Learned estimates of DFT results for possibly hypothetical materials (not calculations)

[ML-r2SCAN] CaLa2Y4Sc2Ge3B6 [I4/mmm]: width of the hyperbolic frequency range = 0.000 eV
[ML-r2SCAN] CuAu4 [C2/m, no. 12]: width of the hyperbolic frequency range = 0.000 eV
[ML-r2SCAN] SrLi2Ca6Ga7 [C2, no. 5]: width of the hyperbolic frequency range = 0.000 eV
[ML-r2SCAN] ordered Hf0.5Zr0.5PdCuSi [P-4m2, no. 115]: width of the hyperbolic frequency range = 0.000 eV
[ML-r2SCAN] Ag3Ge [I4/mmm, no. 139]: width of the hyperbolic frequency range = 0.000 eV
[ML-r2SCAN] ScZn2Au [Ama2, no. 40]: width of the hyperbolic frequency range = 0.000 eV
[ML-r2SCAN] Mg2Ni8SnBiH5 [P4mm, no. 99]: width of the hyperbolic frequency range = 0.000 eV
[ML-r2SCAN] RuPd2Ni2 [R-3m, no. 166]: width of the hyperbolic frequency range = 0.000 eV
[ML-r2SCAN] RhPtAu [C2/m, no. 12]: width of the hyperbolic frequency range = 0.000 eV
[ML-r2SCAN] Ca4Zn4GaIr4Rh7 [I-4m2]: width of the hyperbolic frequency range = 0.000 eV
[ML-r2SCAN] LaPdRh6 [P4/mmm]: width of the hyperbolic frequency range = 0.000 eV
[ML-r2SCAN] Ta2Zr2Ni3 [C2/m]: width of the hyperbolic frequency range = 0.000 eV
[ML-r2SCAN] Sc3Co2Pt3 [C2/m, no. 12]: width of the hyperbolic frequency range = 0.000 eV
[ML-r2SCAN] Cu2Au4ZnY [R-3m]: width of the hyperbolic frequency range = 0.000 eV
[ML-r2SCAN+rVV10] Sr2AuGaSi [P2_1/m, no. 11]: width of the hyperbolic frequency range = 0.100 eV
[ML-r2SCAN] Ti6Be42Ga21Ge3Rh4 [Cmmm, no. 65]: width of the hyperbolic frequency range = 0.000 eV